Machine-learning estimates, not calculations

Pm-3m TiRu(111) on Fm-3m Pd(110) | estimated r2SCAN+rVV10 | work of separation 5.23 J/m²
hexagonal MgB2 (10-11)/tetragonal LuPO4 (100) | estimated r2SCAN+rVV10 (remark: this method failed a lab check: work of separation) | work of separation 0.89 J/m²
cubic Nb3Sn (111)/Td-TaIrTe4 (001) | estimated r2SCAN+rVV10 | work of separation 1.63 J/m²
hexagonal Hf (10-11)/tetragonal Nb3B2 (100) | estimated r2SCAN+rVV10 | work of separation 4.5 J/m²
monoclinic Pt6Si5 (001)/orthorhombic Mo2C (101) | estimated r2SCAN+rVV10 | work of separation 4.23 J/m²
hexagonal Ho (10-11)/orthorhombic BaBr2 (001) | estimated r2SCAN+rVV10 (remark: this method failed a lab check: work of separation) | work of separation 0.75 J/m²
P4/mbm Nb3B2(100) on P63/mmc Hf(10-10) | estimated r2SCAN+rVV10 | work of separation 4.59 J/m²
body-centered tetragonal In (001)/orthorhombic Bi2S3 (100) | estimated r2SCAN+rVV10 (remark: this method failed a lab check: work of separation) | work of separation 0.47 J/m²
R-3m PdCoO2(01-15) on P-3m1 Sb2Te(0001) | estimated r2SCAN+rVV10 | work of separation 1.79 J/m²
tetragonal NbPd3 (001)/cubic NdSe (100) | estimated r2SCAN+rVV10 | work of separation 2.3 J/m²
P21/c Ca3WO6(001) on Pm-3m RbGeI3(110) | estimated r2SCAN+rVV10 | work of separation 0.27 J/m²
P-3m1 Nd2O2S(0001) on I4/mmm Tb2O2Te(101) | estimated r2SCAN+rVV10 | work of separation 0.96 J/m²
cubic Laves phase PrPt2 (100)/cubic CaS (100) | estimated r2SCAN+rVV10 (remark: this method failed a lab check: work of separation) | work of separation 1.22 J/m²
cubic ZrRu (100)/rhombohedral AlF3 (01-12) | estimated r2SCAN+rVV10 (remark: this method failed a lab check: work of separation) | work of separation 1.31 J/m²
pyrite-type PtAs2 (110)/cubic Y3Al5O12 (110) | estimated r2SCAN+rVV10 | work of separation 1.34 J/m²
hexagonal Ho (0001)/bcc Ta (110) | estimated r2SCAN+rVV10 | work of separation 3.41 J/m²